ML estimates for materials that may not exist (not first-principles results).

Crystal & Symmetry & System & Theory & Result \\
\hline
WGeO5 & C2/c, #15 & - & ML-r2SCAN meta-GGA & electron band mass 1.08 m₀ \\
Ti-W-Re compound Ti3W2Re3 & Immm, #71 & neutral Re monovacancy, rhenium-rich environment & ML-r2SCAN meta-GGA & defect formation energy 3.45 eV \\